Learned estimates of DFT results for real and hypothetical materials (not simulated directly)

When Sr3CoO5 (Pnma, orthorhombic) is calculated with ML-hybrid DFT (HSE06), the estimated electronic band gap is 2.35 eV.
We ran ML-r2SCAN+rVV10 on B-Si-P-O glass (cation ratio B:Si:P = 74:21:5) (remark: a learned potential made the glass) and found that its formation energy per atom (E_form) is -2.62 eV/atom.
When a (112)-oriented surface of La2PdAgAs2O2 (P-4m2, tetragonal) is calculated with ML-DFT (r2SCAN), the WF is 3.77 eV.
We ran ML-r2SCAN+rVV10 on Mg-doped In2O3 glass (23 cation % Mg) (remark: a learned potential made the glass) and found that its density (d) is 6.24 g/cm^3.
When C2H7NdO8S (P-1, triclinic) is calculated with ML-hybrid DFT (HSE06), the high-frequency relative permittivity is 2.56.
We ran ML-r2SCAN+U on CsUBr6 (R-3, rhombohedral) and found that its average electron effective mass is 8.0 m0.
We ran ML-DFT (r2SCAN) on a crystalline Mo3Mg gate electrode on a-ZrO2 (remark: a learned potential made the glass; this method failed a lab check) and found that its gate electrode EWF is 3.75 eV.
We ran ML-r2SCAN+rVV10 on tetragonal MgF2(100) on top of tetragonal CuBSe2(110) (remark: this method failed a lab check) and found that its ideal work of separation (W_sep) is 0.26 J m⁻².
When Ti-Ba-Si-Y-O glass (cation ratio Ti:Ba:Si:Y = 60:21:11:8) is calculated with ML-DFT (r2SCAN) (remark: a learned potential made the glass), the static relative permittivity ε_r is 18.7.
We ran ML-r2SCAN+rVV10 on a neutral Te-site vacancy in NdSmTe3 (Pnma, orthorhombic) (Te-rich) and found that its formation energy is 2.71 eV.
When glassy cobalt-zirconium-iron-boron (67 at.% Co, 14 at.% Zr, 14 at.% Fe and 5 at.% B) is calculated with ML-DFT (r2SCAN) (remark: a learned potential made the glass), the density (d) is 8.16 g/cm^3.
When nickel-silicon-hydrogen glass (41 at.% Ni, 17 at.% Si and 42 at.% H, ρ = 1.984 g/cm³) is calculated with ML-r2SCAN+rVV10 (remark: a learned potential made the glass), the modulus of elasticity in tension is 106 GPa.
When the Fe(110)–MgAl2O4(001) interface is calculated with ML-r2SCAN+rVV10 with HSE06 band edges, the n-type barrier height is 3.01 eV.
We ran ML-DFT (r2SCAN) on the (010) surface of Pr6N3S4Br (Pnma) (from the bulk band edges) (remark: 4f levels left out) and found that its ionization energy is 4.81 eV.
We ran ML-DFT (r2SCAN) on IrV3Te8 (C2/m, monoclinic) and found that its bulk elastic modulus is 28.4 GPa.
We ran ML-DFT (r2SCAN) on Si3Se (Cmcm, orthorhombic) and found that its bulk elastic modulus is 41.3 GPa.
We ran ML-DFT (r2SCAN) on a neutral S-site vacancy in Ca3Cd3Te2S12 (Ia-3d, cubic) (S-rich) and found that its formation energy is 0.85 eV.
When cubic SrZrO3(110)/tetragonal Bi2MgO6(110) is calculated with ML-r2SCAN+rVV10 with HSE06 band edges, the ΔE_v (SrZrO3 relative to Bi2MgO6) is 0.30 eV.
We ran ML-DFT (r2SCAN) on BaSZrTiO6 (Imm2, orthorhombic) and found that its electronic part of the relative permittivity at the r²SCAN level is 4.49.
We ran ML-RPBE on a (11-1)-oriented surface of Rh2V3Se7S (Cm, monoclinic) and found that its H adsorption energy (RPBE) is -0.05 eV.
When amorphous Al65Cu35 oxide is calculated with ML-r2SCAN+rVV10 (remark: a learned potential made the glass), the modulus of elasticity in tension is 129 GPa.
When FrKHfO3 (Cmcm, orthorhombic) is calculated with ML-DFT (r2SCAN) (remark: without LO-TO splitting), the maximum zone-center phonon frequency (no LO-TO splitting) is 713 1/cm.
We ran ML-r2SCAN+rVV10 on (Zr0.65Hf0.28Si0.07)O2 glass (remark: a learned potential made the glass) and found that its density (d) is 6.42 g/cm^3.
When Mg on Hg's site in HgS (F-43m) (in the growth that favours it most) is calculated with ML-r2SCAN+rVV10 with HSE06 band edges (remark: further charges may be stable), the defect formation enthalpy with the Fermi energy at midgap is 0.06 eV.